Surrogate-model predictions

When tetragonal RuO₂(110) on rhombohedral BiAlO₃(11-20) is calculated with ML-estimated r²SCAN+rVV10 (remark: this method failed a lab check: work of separation), the interface separation energy is 1.1 J/m2. When tetragonal Ti₂N(110) on rhombohedral KYS₂(0001) is calculated with ML-estimated r²SCAN+rVV10 (remark: this method failed a lab check: work of separation), the interface separation energy is 1.1 J/m2. We ran ML-estimated r²SCAN+rVV10 on tetragonal MgF₂(100) on orthorhombic GeS(100) and found that its interface separation energy is 0.3 J/m2. When orthorhombic Pd₃S(110) on cubic Ge(110) is calculated with ML-estimated r²SCAN+rVV10 (remark: this method failed a lab check: work of separation), the interface separation energy is 2.9 J/m2. We ran ML-estimated r²SCAN+rVV10 on monoclinic Ni₃Sn₄(100) on monoclinic Zn₂V₂O₇(110) (remark: this method failed a lab check: work of separation) and found that its interface separation energy is 1.2 J/m2. We ran ML-estimated r²SCAN+rVV10 on Fd-3m ZrMo2(100) on C2/m As2Te3(001) (remark: this method failed a lab check: work of separation) and found that its interface separation energy is 3.6 J/m2. We ran ML-estimated r²SCAN+rVV10 on cubic Sc₃InN(110) on cubic CdTe(100) (remark: this method failed a lab check: work of separation) and found that its interface separation energy is 1.6 J/m2. When orthorhombic LaRh(111) on tetragonal TaAs(101) is calculated with ML-estimated r²SCAN+rVV10, the interface separation energy is 2.7 J/m2. When trigonal Li₂CeP₂(0001) on trigonal SrMg₂Sb₂(0001) is calculated with ML-estimated r²SCAN+rVV10, the interface separation energy is 0.6 J/m2. We ran ML-estimated r²SCAN+rVV10 on rutile-type TiO₂(110) covered by AgMg(110) (remark: this method failed a lab check: a work of adhesion's change between two substrates) and found that its work of interfacial separation per unit area is 1.6 J/m2. When cubic Cr(110) on tetragonal PrOBr(001) is calculated with ML-estimated r²SCAN+rVV10 (remark: this method failed a lab check: work of separation), the interface separation energy is 0.6 J/m2. We ran ML-estimated r²SCAN+rVV10 on hexagonal Hf₅Ge₃(10-10) on tetragonal SmSF(001) (remark: this method failed a lab check: work of separation) and found that its interface separation energy is 2.4 J/m2. We ran ML-estimated r²SCAN+rVV10 on Fm-3m Co2FeAl(110) on Fm-3m HfO2(110) (remark: this method failed a lab check: work of separation) and found that its interface separation energy is 1.5 J/m2. When tetragonal Nb₅Se₄(110) on trigonal CdAs₂O₆(10-10) is calculated with ML-estimated r²SCAN+rVV10 (remark: this method failed a lab check: work of separation), the interface separation energy is 1.9 J/m2. We ran ML-estimated r²SCAN+rVV10 on Fm-3m TiN(100) on P-3m1 TiS2(0001) (remark: this method failed a lab check: work of separation) and found that its interface separation energy is 1.4 J/m2. When rhombohedral ScBO₃(10-14) on hexagonal MgTe(10-10) is calculated with ML-estimated r²SCAN+rVV10, the interface separation energy is 0.9 J/m2.